Output of a DFT surrogate for possibly hypothetical materials (not first-principles results).

Within ML-HSE, a v_P center in filled skutterudite ThFe₄P₁₂ (remark: further charges may be stable) is found to have a (+1/0) CTL above the VBM of 0.3 eV. The (001) face of In₃PS₃ (space group Cmc2₁, #36) was studied in ML-r2SCAN+rVV10, where its IP equals 6.2 eV.